We used a machine-learned model to estimate what the named method would give for every value below; these are not calculations or measurements. Some random noise has been added.

The ML-estimated r2SCAN meta-GGA interfacial dopant segregation energy for the P_Si substitutional defect at the Si (110) face beneath a layer of Na (remark: an idealized interface) is -1.37 eV.
Q: What is the ML-estimated r2SCAN meta-GGA dopant segregation energy for the Hf5Si3 (Mn5Si3 type)/Ge (100) heterointerface hosting Zn on a host lattice site (remark: an idealized interface)? A: about -0.80 eV.
If ML-estimated HSE06 hybrid DFT is used for a carbon–fluorine defect pair (Cᵢ–F_O) in tetragonal SnO, the resulting association energy (neutral pair from neutral constituents, > 0 is attractive) is about -0.2 eV.
Result for the Bi3SnV complex in α-germanium, ML-estimated HSE06 hybrid DFT level, total binding energy (energy released on assembling the neutral cluster from isolated neutral defects): 5.2 eV.
We report the ML-estimated HSE06 hybrid DFT Eb for neutral defects (positive means attraction) for interstitial Ag next to interstitial Hf in cubic Y2O3 (Ia-3) as 1.2 eV.
Going by ML-estimated r2SCAN+rVV10, the separation energy per unit area (after relaxation, impurity kept on the side that minimizes the energy) for ruthenium diboride-type RuB2 (110) covered first with Cl at 0.30 monolayer coverage and then with Pb (111) (remark: this method has passed no lab check, and failed one on pairs that react) should be 0.77 J/m2.
Question: For Mo (110)/rock salt-type NaCl (110) with 4.6e14 atoms/cm² of B between film and substrate (remark: not checked against measurements), what is the work of adhesion (energy per area to part the interface into relaxed surfaces, leaving the impurity where the energy is lower) in ML-estimated r2SCAN meta-GGA? Answer: 0.27 J/m2.
When the B-on-Ge substitution sitting between the VSi2 film and the Ge (111) surface (remark: an idealized interface) is treated with ML-estimated r2SCAN meta-GGA, the minimum segregation energy (interface minus semiconductor interior, at the most favourable site) is 0.0 eV.
Q: What is the ML-estimated r2SCAN meta-GGA best-site segregation energy for an interface between Ca5Si3 (relaxed from COD 1525743) and Ge (111) containing Nb at an interstitial site (remark: an idealized interface)? A: -0.73 eV.
With the ML-estimated r2SCAN meta-GGA functional, the interfacial dopant segregation energy for a-HfTiO4 on Si (100) with Ge at a site normally held by Si at the interface (remark: an idealized interface; a learned potential made the glass) works out to about -0.1 eV.
We consider S at an interstitial site located at the Si (100)/a-Sc0.9Hf0.1O1.55 boundary (remark: an idealized interface; a learned potential made the glass), for which the ML-estimated r2SCAN meta-GGA segregation energy (energy change on moving the dopant from inside the semiconductor to its most stable interface site) is -2.2 eV.
For the capture energy (drop in energy on adding one neutral interstitial to the neutral cluster) for an interstitial Ti atom held at a vacancy whose nearest neighbours include one Ga in diamond-cubic germanium (Fd-3m, cubic), the ML-estimated HSE06 hybrid DFT value is 2.9 eV.
Method: ML-estimated r2SCAN meta-GGA; property: segregation energy (energy change on moving the dopant from inside the semiconductor to its most stable interface site); structure: S at a site normally held by Ge in the interfacial region of ErAs/Ge (110) (remark: an idealized interface); value: -4.19 eV.
Entry for interstitial B at the plane of contact between YS (relaxed from COD 1539528) and SiGe (100) (remark: an idealized interface): ML-estimated r2SCAN meta-GGA segregation energy (best interface site versus semiconductor bulk, negative values favour pile-up) = about -2.1 eV.
The ML-estimated HSE06 hybrid DFT functional places the pair binding energy (neutral charge states, negative if unbound) for an adsorbed W atom with an added Hf atom on top of the layer as its nearest neighbour in ML MoS2 at 2.7 eV.
The ML-estimated r2SCAN meta-GGA result for the interface segregation energy (referenced to the dopant inside the semiconductor, negative if the best interface site attracts it) of interstitial Hf at the Gd/Si (100) interface (remark: an idealized interface) is -2.0 eV.
In this work, the segregation energy for Rh (fcc) on Si (100) with the Cu_i defect at the interface (remark: an idealized interface) at the ML-estimated r2SCAN meta-GGA level is -1.3 eV.
ML-estimated HSE06 hybrid DFT predicts the binding energy E_b (neutral pair from neutral constituents, > 0 is attractive) for Fe on Sc's site next to Y on Sc's site in cubic Sc2O3 (Ia-3) to be 0.3 eV.
